| Formula | Symmetry | Theory | Remark | Result |
|---|---|---|---|---|
| F4̄3m ZnS(110)/Fd3̄m Ge(111) junction | - | ML-r2SCAN+rVV10 with HSE06 band edges | - | valence offset (film less substrate) -2.11 eV |
| YRh/Si(001) interface, with segregated Al | - | ML-r²SCAN | - | interface energy -0.21 J/m² |
| I4/mmm ZrH₂(101)/P3̄m1 La₂O₂Se(0001) Schottky contact | - | ML-r2SCAN+rVV10 with HSE06 band edges | this method failed a lab check | electron barrier 0.82 eV |
| amorphous Bi5Se84Te11 | - | ML-r²SCAN | a learned potential made the glass | static dielectric constant 13.0 |
| RhSbS₃ | Pnma | ML-vdW-DF3-opt2 | - | energy of formation -0.45 eV/atom |
| GaMn on amorphous SiO2 | - | ML-r²SCAN | a learned potential made the glass; this method failed a lab check | effective work function 4.30 eV |
| amorphous aluminum silicon oxynitride (Al₀.₆₆Si₀.₃₄O₁.₄₇₇N₀.₁₂₈) | - | ML-r2SCAN with HSE06's shift | a learned potential made the glass; this method failed a lab check | predicted Tauc gap 5.75 eV |
| amorphous S₀.₈₃As₀.₁₇ | - | ML-HSE06 | a learned potential made the glass | predicted gap without tail states 2.97 eV |
| Ta(110)/C-ended MoC(0001) (tungsten carbide type) stack | - | ML-r2SCAN+rVV10 | this method failed a lab check | work of separation 6.59 J/m² |
| NaSc₂AgSe₄O₁₆ | P4/nmm | ML-r²SCAN | - | predicted band gap 3.01 eV |
| amorphous Te₀.₄₂As₀.₂₉Ge₀.₂₂Se₀.₀₇ | - | ML-HSE06 | a learned potential made the glass | predicted gap without tail states 1.43 eV |
| Mn₃Fe₃Co₈SiSn | Pm | ML-r²SCAN | - | predicted band gap 0.00 eV |